Estimated by a model fitted to DFT

1. monoclinic HfO2 (P2_1/c), Re interstitial migration, q = +4: ML-predicted r2SCAN migration barrier 2.81 eV
2. 4H-SiC (P6_3mc), complex of a Ti dopant on a Si site and a Na dopant on a Si site: ML-estimated HSE06 (remark: shallow levels aren't counted) transition level above valence band (-2/-3) 1.99 eV
3. hexagonal GeO2, complex of a F dopant on an O site and a B dopant on a Ge site: ML-estimated HSE06 binding energy (positive if they attract) (B_Ge(-1) + F_O(+1) → B_Ge–F_O(0)) 2.16 eV
4. zinc-blende CdTe, complex of the Te vacancy and a Hf dopant on a Cd site: ML-HSE06 (remark: shallow levels aren't counted) transition level above valence band (+4/+2) 0.32 eV
5. ordered Hf0.5Zr0.5O2 (Pc), complex of a Ti dopant on a Hf site and an In dopant on a Hf site, ordered alloy structure: estimated HSE06 binding energy (positive if they attract) (between neutral defects) 0.21 eV
6. alpha-Al2O3, complex of a Ti dopant on an Al site and a Cd dopant on an Al site: estimated HSE06 (remark: shallow levels aren't counted) transition level above valence band (0/-1) 4.6 eV
7. alpha-Ge, complex of the Mn interstitial and a substitutional Ga impurity: ML-predicted HSE06 binding energy (positive if they attract) (Ga_Ge(-1) + Mn_i(+1) → Ga_Ge–Mn_i(0)) 0.54 eV
8. diamond-cubic Si (Fd-3m), Co–vacancy pair moving on the Si sublattice, q = -1: surrogate HSE06 migration barrier 1.49 eV
9. α-quartz SiO2, complex of a Cu dopant on a Si site and an Al dopant on a Si site: surrogate HSE06 binding energy (positive if they attract) (Al_Si(0) + Cu_Si(0) → Al_Si–Cu_Si(0)) 1.1 eV
10. monoclinic Ga2O3, complex of a Zr dopant on a Ga site and a Mo dopant on a Ga site: surrogate HSE06 (remark: shallow levels aren't counted) transition level above valence band (+2/+1) 2.76 eV
11. wurtzite AlN (P63mc), Mn on Al's site next to S on N's site: ML-predicted HSE06 binding energy (positive if they attract) (Mn_Al(+1) + S_N(+1) → Mn_Al–S_N(+2)) -0.17 eV
12. c-In2O3, complex of an Y dopant on an In site and a Sn dopant on an In site: surrogate HSE06 binding energy (positive if they attract) (Sn_In(+1) + Y_In(0) → Sn_In–Y_In(+1)) 0.02 eV
13. C (Fd-3m), Si on C's site next to Ti on C's site: surrogate HSE06 binding energy (positive if they attract) (Fermi level at the valence band's top) -0.4 eV
14. antiferrodistortive TiSrO3, complex of the Mn interstitial and a Si dopant on a Ti site: ML-HSE06 (remark: shallow levels aren't counted) transition level above valence band (+4/+3) 1.18 eV
15. zinc-blende GaAs (F-43m), complex of a Se dopant on an As site and a Li dopant on a Ga site: ML-HSE06 (remark: shallow levels aren't counted) transition level above valence band (0/-1) 0.04 eV
16. ZnGaInO4 (P2/m), complex of a Sr dopant on an In site and a Li dopant on a Zn site, ordered alloy structure: estimated HSE06 (remark: shallow levels aren't counted) transition level above valence band (-1/-2) 1.15 eV
17. fluorite CaF2, complex of a Re dopant on a Ca site and a Na dopant on a Ca site: surrogate HSE06 binding energy (positive if they attract) (Na_Ca(-1) + Re_Ca(0) → Na_Ca–Re_Ca(-1)) 0.11 eV
18. molybdenite (MoS2) (P6_3/mmc), complex of a Nb dopant on a Mo site and a B dopant on a Mo site: ML-HSE06 binding energy (positive if they attract) (B_Mo(0) + Nb_Mo(-1) → B_Mo–Nb_Mo(-1)) 0.14 eV
19. wurtzite GaN (P6_3mc), Cu interstitial migration, q = +2: ML-estimated HSE06 migration barrier 0.86 eV
20. cubic Y2O3 (Ia-3), As on O's site next to interstitial C: ML-estimated HSE06 (remark: shallow levels aren't counted) transition level above valence band (-1/-3) 4.41 eV
21. anatase TiO2 (I4_1/amd), Co interstitial migration, q = +2: estimated HSE06 migration barrier 0.85 eV
22. ZrO2 (P21/c), Be migration by the vacancy mechanism, monoclinic, on Zr's site, paired with a vacancy of Zr, charge -6: surrogate r2SCAN migration barrier 1.81 eV
23. cubic Sc2O3, complex of a F dopant on an O site and a Ca dopant on a Sc site: surrogate HSE06 binding energy (positive if they attract) (between neutral defects) 5.2 eV
24. rock-salt MgO (Fm-3m), Sb interstitial migration, q = +3: ML-predicted r2SCAN migration barrier 2.18 eV